Estimates, from a fitted model

ML-estimated lattice part of the thermal conductivity [W/mK]
SmSn2Al2 (P-3m1) is 6.2
Bi4As2O11 is 1.4
NbCoPb is 6.6
ZrRuBi is 4.3
LiSbAs2 is 3.4
RuGe₃ is 3.2
TaSe is 10
BeZn₃O₄ is 25
Ge₂As₂Se₅ is 0.9
TiPdSb is 3.3
FeSc₂Te is 5.8
SbCoSn (F-43m) is 4.3
LaSm₃(NiP)₈ is 5.0
SnCrSe₃ is 2.1
TiSO is 4.4
Ta₀.₈₁Fe₀.₉₇Co₀.₀₃N is 16